Surrogate-model predictions

estimated HSE06 run on α-quartz SiO2 (P3221), O-F pair (O_i–F_i) finished: binding energy (positive if they attract) (F_i(0) + O_i(+1) → F_i–O_i(+1)) = 1.4 eV
estimated HSE06 run on 3C-SiC (F-43m), H-Cl pair (H_i–Cl_C) finished: binding energy (positive if they attract) (Cl_C(+1) + H_i(-1) → Cl_C–H_i(0)) = 1.48 eV